Within ML-r2SCAN with HSE06 band edges, the F-terminated diamond (100)/Zr₃Ga₂ interface (remark: this method failed a lab check) is found to have a barrier height ΦBn of 0.42 eV. CuRhTi (C2/c) was studied in ML-r2SCAN, where its ωp equals 3.29 eV.